Output of a DFT surrogate for known or invented materials (not calculations).

Formula	Space group	Functional	Debye temperature of the mean phonon frequency [K]
VYSr₂O₆	No. 11	ML-r²SCAN	593
SrLuAuSe3	Cmcm	ML-r²SCAN+rVV10	212
WLaN₃	No. 11	ML-r²SCAN	701
PbMg₄Se₅	No. 36	ML-r²SCAN	317
TmVO3	Pnma	ML-r²SCAN+U	676
K3VSe4	I-42m	ML-r²SCAN+rVV10	260
Ge2Mo3S7O3	P2	ML-r²SCAN+rVV10	587
Mg₂SeO₃F₂	No. 62	ML-r²SCAN	697
FePS₄	No. 12	ML-r²SCAN+rVV10	514
Zr2N2S	Immm	ML-r²SCAN	646
Sn₃As₂P₂S₁₂	No. 15	ML-r²SCAN+rVV10	431
TaS₂Br₂	No. 2	ML-r²SCAN+rVV10	387
BaCo₂Nb₂O₈	No. 2	ML-r²SCAN+U	643
W₂ClF₈	No. 1	ML-r²SCAN+U+rVV10	551
FeAg₃O₄	No. 123	ML-r²SCAN+U	498
Zn₆Hf₅Si₃As₁₀	No. 10	ML-r²SCAN	317
SnZnSbAs	No. 9	ML-r²SCAN+rVV10	271
CuSrF₅	No. 15	ML-r²SCAN	497
TiRh6Ge6	P6/mmm	ML-r²SCAN	318
Co₂Sr₂O₂SSe	No. 156	ML-r²SCAN	428
Ag₂BaS₂	No. 164	ML-r²SCAN	236
BaSiPdO₄	No. 25	ML-r²SCAN	756
Ga₂Cd₂Te₅	No. 164	ML-r²SCAN+rVV10	204
Zr₂Y₂O₅S₂	No. 3	ML-r²SCAN	593